Approximate values: calculated results with some random noise added.

With the approximate DFT-HSE06 functional, the E$_{bind}$ for neutral defects (positive if bound) for a nearest-neighbor v$_\text{Ga}$–F$_\text{i}$ pair in gallium(III) nitride (remark: v_Ga–F_i(0) can rearrange into a lower defect; v_Ga–F_i can rearrange into a lower defect; F_i can rearrange into a lower defect) works out to about 2.6 eV.
When a nearest-neighbor v$_\text{Zn}$–v$_\text{Zn}$ pair in zinc(II) oxide (remark: the host may rearrange around v_Zn–v_Zn(0)) is treated with approximate DFT-HSE06, the E$_{bind}$ for neutral defects (positive if bound) is 1.5 eV.
For the E$_{bind}$ for neutral defects (positive if bound) for a nearest-neighbor F$_\text{O}$–F$_\text{O}$ pair in tetragonal strontium titanium oxide (I4/mcm) (remark: sensitive to the host's soft mode; the perfect host can distort, which the reference lacks), the approximate DFT-HSE06 value is about -0.3 eV.
Within approximate DFT-HSE06, the E$_{bind}$ for neutral defects (positive if bound) for a nearest-neighbor B$_\text{Si}$–Y$_\text{Hf}$ pair in hafnium orthosilicate (I4$_{1}$/amd) comes to about 1.97 eV.
Entry for a nearest-neighbor As$_\text{Si}$–Ti$_\text{Si}$ pair in 4H-silicon carbide: approximate DFT-HSE06 E$_{bind}$ for neutral defects (positive if bound) = 0.31 eV.
